{"formula": "U2PaO6 (1 1 0)", "sg": "Immm, orthorhombic", "xc": "ML-r2SCAN", "surface energy [J/m2]": 1.14}
{"formula": "F-43m CdS(100) on P4/mmm TiAlN2(001) [rock salt (100)]", "xc": "ML-r2SCAN+rVV10", "remark": "this method failed a lab check", "work of separation [J/m²]": 1.51}
{"formula": "BeHg3Se4", "sg": "P-43m, cubic", "xc": "ML-r2SCAN", "mean lattice thermal conductivity with one isotope of each element at 300 K by the Boltzmann equation in r2SCAN [W/(m K)]": 0.64}
{"formula": "Ru2TiSr6O12", "sg": "C2/m, monoclinic", "xc": "ML-r2SCAN", "shear modulus [GPa]": 75}
{"formula": "amorphous Ta61Zr39 oxide", "xc": "ML-r2SCAN+rVV10", "remark": "a learned potential made the glass", "formation energy [eV/atom]": -3.26}
{"formula": "Ti3SiTe6", "sg": "R3, rhombohedral", "xc": "ML-r2SCAN+rVV10", "plasma frequency [eV]": 1.07}
{"formula": "Ta7VCrSb16Pd7S16", "sg": "P21/c", "xc": "ML-r2SCAN", "predicted band gap [eV]": 0.00}
{"formula": "amorphous Y82Fe18 oxynitride with 59% N", "xc": "ML-r2SCAN with HSE06's shift", "remark": "a learned potential made the glass; this method failed a lab check", "predicted Tauc gap [eV]": 2.88}
{"formula": "Au2ZnHo5La3Ba4", "sg": "Pnma, orthorhombic", "xc": "ML-r2SCAN", "shear modulus [GPa]": 13.1}
{"formula": "Pd2Y2O5", "sg": "P4_2/m, tetragonal", "xc": "ML-r2SCAN", "remark": "without LO-TO splitting", "top optical phonon [cm-1]": 613}
{"formula": "amorphous SiO2/HfO2 with an oxide layer of Mo", "xc": "ML-r2SCAN", "remark": "a learned potential made the glass; this method failed a lab check; the HfO2 is largely crystalline", "threshold shift [V]": -0.245}
{"formula": "CsSO3F (cesium fluorosulfonate)", "sg": "Pnma, orthorhombic", "xc": "ML-r2SCAN", "hole mass [m_e]": 20.0}
{"formula": "amorphous Y67Ga17Co8Mo8", "xc": "ML-r2SCAN", "remark": "a learned potential made the glass", "density [g/cm³]": 5.20}
{"formula": "ZnIn2Ge", "sg": "Fm-3m, cubic", "xc": "ML-r2SCAN", "bulk modulus [GPa]": 50.7}
{"formula": "Sn6GaBa2", "sg": "Fm-3m, cubic", "xc": "ML-r2SCAN", "plasma frequency [eV]": 4.12}
{"formula": "MoTe2 (molybdenum(IV) telluride)", "sg": "P-6m2, hexagonal", "case": "fluorine replacing tellurium", "xc": "ML-HSE06", "remark": "further charges may be stable", "transition level above valence band (+1/0) [eV]": 0.62}
{"formula": "tetragonal pentatungsten trisilicide (0 0 1)", "xc": "ML-r2SCAN", "work function [eV]": 4.38}
{"formula": "MgCrO4B", "sg": "Pnma, orthorhombic", "xc": "ML-HSE06", "electronic permittivity": 3.49}
{"formula": "TiZr2O6", "sg": "C2/c, monoclinic", "case": "temperature: 300", "xc": "ML-r2SCAN", "mean lattice thermal conductivity with one isotope of each element at 300 K by the Boltzmann equation in r2SCAN [W/(m K)]": 4.4}
{"formula": "Hg2MnO3(SeO3)", "sg": "Pbcm", "xc": "ML-r2SCAN", "mean electron mass [m_e]": 0.53}
{"formula": "CdCoO2", "sg": "R-3m", "xc": "ML-r2SCAN", "static permittivity": 15.3}
{"formula": "ZrSiS/ML SnS contact", "xc": "ML-r2SCAN+rVV10", "unrelaxed work of separation [J/m²]": 0.35}
{"formula": "Sn3La6TeSe2", "sg": "C2/m, monoclinic", "xc": "ML-r2SCAN+rVV10", "predicted band gap [eV]": 0.00}
{"formula": "Sc2RhCo", "sg": "P4/mmm, tetragonal", "xc": "ML-r2SCAN", "energy of formation [eV/atom]": -0.74}
{"formula": "TbAs(100)/InGaAs2(112) [zincblende (110)] stack, coincidence cell 3", "xc": "ML-r2SCAN+rVV10", "remark": "this method failed a lab check", "work of separation [J/m²]": 0.69}
{"formula": "CaBr2·6H2O", "sg": "P321, trigonal", "case": "chlorine replacing oxygen, in the growth that favours it most", "xc": "ML-r2SCAN+rVV10 with HSE06 band edges", "remark": "further charges may be stable", "formation energy with Fermi level in mid gap [eV]": 2.46}
{"formula": "amorphous Mo88W12", "xc": "ML-r2SCAN", "remark": "a learned potential made the glass; the modulus is about 15% above a fully relaxed glass's", "Young's modulus [GPa]": 176}
{"formula": "In0.3125Al0.25Ga0.4375P/GaSb on Si0.75Ge0.25(110)", "xc": "ML-HSE06 + SOC", "remark": "this method failed a lab check", "electron barrier from the first layer into the second [eV]": -0.27}
{"formula": "Al2Cu2PdNiTi2", "sg": "P-4m2, tetragonal", "xc": "ML-r2SCAN", "bulk modulus [GPa]": 163}
{"formula": "amorphous Sb33As12P12Se43", "xc": "ML-r2SCAN+rVV10", "remark": "a learned potential made the glass", "density [g/cm³]": 5.00}
{"formula": "MgGe3O4", "sg": "Pm, monoclinic", "xc": "ML-r2SCAN+rVV10", "mean electron mass [m_e]": 0.57}
{"formula": "MoP/Si(110) metal-semiconductor junction", "xc": "ML-r2SCAN with HSE06 band edges", "remark": "this method failed a lab check", "electron barrier [eV]": 0.43}